Estimates for ideal, clean interfaces

Q: What does ML-r2SCAN+rVV10 give for Pmmn Cu3Al(100) on P6/mmm SrPd5(11-21)?
A: The work of separation is 3.21 J/m².

Q: What does ML-r2SCAN+rVV10 give for L12 ScRh₃ (111)/hexagonal V₂AlC (0001)?
A: The work of separation is 5.7 J/m².

Q: What does ML-r2SCAN+rVV10 give for C49 ZrSi₂ (010)/fcc Cu (111)?
A: The work of separation is 3.22 J/m².

Q: What does ML-r2SCAN+rVV10 give for rock-salt ThGe (100)/cubic BaTe (100) (remark: this method failed a lab check: work of separation)?
A: The work of separation is 0.59 J/m².

Q: What does ML-r2SCAN+rVV10 give for cubic Ca (111)/tetragonal CuGaSe₂ (110) (remark: this method failed a lab check: work of separation)?
A: The work of separation is 1.76 J/m².

Task: estimate the ML-r2SCAN+rVV10 result for cubic Ir (100)/tetragonal MgSiAs₂ (001) (remark: this method failed a lab check: work of separation).
Answer: work of separation 3.7 J/m²

Q: What does ML-r2SCAN+rVV10 give for α-Ti₃SiC₂ (0001)/trigonal BaZnO₂ (0001) (remark: this method failed a lab check: work of separation)?
A: The work of separation is 2.97 J/m².

Task: estimate the ML-r2SCAN+rVV10 result for monoclinic Nb₆C₅ (110)/orthorhombic Nb₂B₃ (010).
Answer: work of separation 3.51 J/m²

Task: estimate the ML-r2SCAN+rVV10 result for hexagonal Be (0001)/CaCu5-type YCo₅ (0001).
Answer: work of separation 4.24 J/m²

Task: estimate the ML-r2SCAN+rVV10 result for rhombohedral As (0001)/hexagonal MoS₂ (0001) (remark: this method failed a lab check: work of separation).
Answer: work of separation 0.33 J/m²

Q: What does ML-r2SCAN+rVV10 give for L12-ordered CuAu₃ (111)/cubic Fe (100)?
A: The work of separation is 2.99 J/m².

Task: estimate the ML-r2SCAN+rVV10 result for half-Heusler DyNiSb (110)/cubic Cu₃NbSe₄ (110).
Answer: work of separation 1.39 J/m²

Q: What does ML-r2SCAN+rVV10 give for face-centered cubic Pt (100)/orthorhombic Nb₃B₄ (101)?
A: The work of separation is 5.79 J/m².

Q: What does ML-r2SCAN+rVV10 give for Pnma PbBi2S4(001) on R-3m Ba2NF(10-14)?
A: The work of separation is 1.03 J/m².

Task: estimate the ML-r2SCAN+rVV10 result for rhombohedral NaNO₃ (10-11)/cubic MgAl₂O₄ (111).
Answer: work of separation 1.18 J/m²

Task: estimate the ML-r2SCAN+rVV10 result for cubic ZrN (100)/cubic PbSe (100) (remark: this method failed a lab check: work of separation).
Answer: work of separation 1.01 J/m²

Task: estimate the ML-r2SCAN+rVV10 result for hexagonal InN (0001)A/rhombohedral RbLuSe₂ (0001).
Answer: work of separation 0.34 J/m²

Task: estimate the ML-r2SCAN+rVV10 result for hexagonal WB₂ (10-12)/tetragonal Mo₂N (001).
Answer: work of separation 3.83 J/m²

Q: What does ML-r2SCAN+rVV10 give for a film of Nb (110) on PbF₂ (111) (fluorite type) (remark: this method failed a lab check: a work of adhesion's change between two substrates)?
A: The work of separation is 1.47 J/m².

Task: estimate the ML-r2SCAN+rVV10 result for 2H delafossite AgAlO₂ (10-10)/tetragonal GeO₂ (110).
Answer: work of separation 0.51 J/m²

Task: estimate the ML-r2SCAN+rVV10 result for cubic HgF₂ (100)/cubic Ge (110).
Answer: work of separation 2.39 J/m²

Q: What does ML-r2SCAN+rVV10 give for Pnma Cr3C(011) on Pbam Ru5Si3(010)?
A: The work of separation is 5.2 J/m².

Q: What does ML-r2SCAN+rVV10 give for cubic ZrO₂ (110)/zinc-blende AgI (110)?
A: The work of separation is 0.63 J/m².

Q: What does ML-r2SCAN+rVV10 give for cubic MgAg (110)/B1 NdS (100)?
A: The work of separation is 1 J/m².

Q: What does ML-r2SCAN+rVV10 give for hexagonal Hf₅Al₃N (10-10)/cubic La₂O₃ (110) (remark: this method failed a lab check: work of separation)?
A: The work of separation is 1.34 J/m².

Q: What does ML-r2SCAN+rVV10 give for B1 LiF (100)/layered perovskite Ca₃Ti₂O₇ (100)?
A: The work of separation is 0.73 J/m².

Task: estimate the ML-r2SCAN+rVV10 result for P6/mmm FeSn(20-21) on I41md NbAs(001).
Answer: work of separation 3.12 J/m²

Q: What does ML-r2SCAN+rVV10 give for orthorhombic CaAg (010)/monoclinic NbSb₂ (20-1)?
A: The work of separation is 1.61 J/m².

Q: What does ML-r2SCAN+rVV10 give for tetragonal GeO₂ (100)/monoclinic La₂SiO₅ (010)?
A: The work of separation is 0.95 J/m².

Q: What does ML-r2SCAN+rVV10 give for body-centered cubic Ta (110)/cubic InP (100) (remark: this method failed a lab check: work of separation)?
A: The work of separation is 3.33 J/m².

Task: estimate the ML-r2SCAN+rVV10 result for F-43m AlAs(100) on P4/nmm BiOCl(001).
Answer: work of separation 0.66 J/m²

Q: What does ML-r2SCAN+rVV10 give for tetragonal SrNb₄O₆ (001)/cubic GaAs (100) (remark: this method failed a lab check: work of separation)?
A: The work of separation is 1.42 J/m².